Rough figures, taken from calculations and perturbed at random

## beta-Ga2O3 (C2/m), N atom occupying an O site
approximate HSE06 results
energy of the +2/+1 transition above the valence band top: 1.48 eV

## C, Si_C–V_C complex in charge state -2, diamond-cubic
approximate r2SCAN results
migration barrier (in all three dimensions): 8.16 eV